Rough figures, taken from calculations and perturbed at random.

Turning to the (Y_Al + S_N) complex in 2H-AlN, the approximate HSE06 transition level ε(0/+) measured from the VBM amounts to about 5.1 eV.
For the (O_i + P_C) complex in 4H-SiC (P63mc, #186) (remark: P_C–O_i(+1) is lower with its parts further apart), the approximate HSE06 association energy for (P_C–O_i)[+] from P_C[+] + O_i[0] (positive means attraction) is about -0.4 eV.
The transition level ε(-/0) measured from the VBM for the (F_O + Al_Si) complex in zircon-type ZrSiO4, according to approximate r2SCAN, is about 4.97 eV.
The approximate HSE06 data give the dopant energy on the Sb sublattice deep inside GaSb, relative to the primary interface site for Se in place of Sb at the interface of InAs on GaSb(001) (1.33×10¹⁴ per cm²) as about 0.30 eV.
At the approximate r2SCAN level, the unrelaxed interfacial separation energy per unit area for crystalline Hf3ScN4 on amorphous Al2O3 with 7 O/nm² between them (remark: a learned potential made the glass) is about 4.85 J/m².
We consider the interface of InAs grown on (001) GaSb, for which the approximate HSE06 electron barrier from GaSb into InAs is about -0.87 eV.
Modelling Zr migration by the interstitial mechanism in BeO (P63mc, wurtzite, charge +2) (remark: If the spin changes on the way, to 2 unpaired electrons, the barrier in r2SCAN could be as low as 1.98 eV) with approximate r2SCAN, one finds that the ΔE_m for migration in the (0 0 1) plane is about 2.16 eV.
With approximate HSE06, the association energy for neutral defects (positive means attraction) for the (K_Sn + In_Sn) complex in α-SnO is 0.19 eV.
Density functional theory with approximate PBE0 puts the transition level ε(2-/-) measured from the VBM for the (S_O + C_O) complex in α-quartz SiO2 (P3221, #154) (remark: C_O–S_O(-1) has rearranged away from the named sites; C_O–S_O(-2) has rearranged away from the named sites) at 5.3 eV.
For arsenene/MgAl2Se4 bilayer, the electron barrier from MgAl2Se4 into arsenene at the approximate r2SCAN+rVV10 with HSE06 band edges level of theory is -0.22 eV.
The approximate r2SCAN with HSE06 band edges prediction for the Schottky barrier to the conduction band of Au5Sn on top of GaAs (100) (remark: this method failed its lab check) is about 1.27 eV.
